Provenance: each value below was estimated by a machine-learned model emulating the named method, and none was calculated or measured. Some random noise has been added.

With ML-HSE06, the pair binding energy for the Fe_i defect directly beside H substituting for O in rutile TiO2 (remark: all defects neutral) is 2.1 eV.
Our ML-HSE06 estimate of the pair binding strength (energy by which the neutral pair lies below its separate neutral constituents) for one N atom in an interstitial position as a nearest neighbour of one Sb atom in place of a host W atom in bulk 2H-WS2 is about 0.8 eV.
We report the ML-HSE06 complex binding energy (sum of the two neutral formation energies minus that of the neutral pair) for the 1NN complex of an extra Al atom between lattice sites with Cd on the Ce sublattice in CeO2 (Fm-3m) as 3.9 eV.
If ML-HSE06 is used for substitutional Ag on the Ge site immediately neighbouring one Ta atom in place of a host Si atom in SiGe, ordered as zinc blende (the real alloy is random), the resulting neutral binding energy (referenced to the two isolated neutral defects, positive if pairing is favoured) is 1.8 eV.
Question: For the Cu(001)/Ta-ended aluminium diboride-type TaB2(0001) interface after the addition of 3.8 N atoms per square nanometre (remark: this method has passed no lab check, and failed one on pairs that react), what is the relaxed separation work in ML-r2SCAN+rVV10? Answer: 3.64 J/m².
If you need the impurity-modified work of separation for the In(101)/Al-ended Ti2AlN(0001) (211 MAX structure) interface with a sheet density of 1.3e15 C atoms per cm² (remark: not checked against measurements), ML-r2SCAN gives about 0.5 J/m².
When an overlayer of Cu(001) on 4H-type SiC(11-20) with an amount of F equivalent to 0.50 ML at the buried interface (remark: this method failed its lab check) is treated with ML-r2SCAN+rVV10, the work of adhesion (energy per area to part the interface into relaxed surfaces, leaving the impurity where the energy is lower) is 1.62 J/m2.
The ML-r2SCAN+rVV10 work of separation (relaxed, with the impurity staying on whichever surface gives the lower energy) for RuAl(110) in contact with TaB(111) (CrB structure) across an interface containing 5.9e14 N atoms per square centimetre (remark: this method has passed no lab check, and failed one on pairs that react) is 3.00 J/m2.
Result for substitutional Al at the HfW2 (relaxed from COD 1538989)/Si(110) interface (remark: an idealized interface), ML-r2SCAN level, best-site segregation energy (interface minus semiconductor interior): -1.5 eV.
If you need the defect-defect binding energy for one Ta atom adsorbed on the sheet directly beside an adsorbed Cr atom in monolayer WS2 (remark: all defects neutral), ML-HSE06 gives about 3.24 eV.
The entry for an added Cu atom on top of the layer next to a single Ta atom replacing W in monolayer WS2 records the ML-HSE06 neutral complex binding energy as 2.1 eV.
If you need the defect-pair binding energy for a complex of an interstitial Li atom and one Al atom in place of a host Zr atom at nearest-neighbour separation in ZrSiO4 (remark: all defects neutral), ML-HSE06 gives about 6.0 eV.
When a substitutional Ge atom at the interface of Nb3Ge (A15) on Si(001) (remark: an idealized interface) is treated with ML-r2SCAN, the segregation energy (energy change on moving the dopant from inside the semiconductor to its most stable interface site) is about 0.3 eV.
